MgZnCr5Te16Mo5 (P21) was studied in ML-r²SCAN, where its bulk modulus equals 45 GPa.